Estimates from a network trained on simulations.

monoclinic Fr2Dy6WO14 (francium dysprosium tungsten oxide) [No. 8], O vacancy diffusion, ion charge: -2, path: the easiest by ML-HSE06 on a learned potential's paths -> migration energy barrier 0.97 eV
junction between β-Ga1.75In0.25O3 and β-Al1.25In0.25Ga0.5O3 on β-Ga2O3(010) by an ML model of a dielectric-dependent hybrid with spin–orbit coupling (remark: this method failed a lab check) -> conduction band discontinuity ΔE_c (positive if higher in β-Al1.25In0.25Ga0.5O3) 0.98 eV